SbVO5 [P21/c], (11-2) surface, from the bulk band edges | ML-r2SCAN meta-GGA | electron affinity 6.84 eV